Surrogate-model predictions

Calculations on Fe on Hf's site next to Te on O's site in HfO2 in Pca21 with ML-estimated DFT-HSE06 yield a pairing energy (positive means attraction) for Fe$_{Hf}$′′ + Te$_{O}$′′ → (Fe$_{Hf}$-Te$_{O}$)′′′′ of 0.56 eV.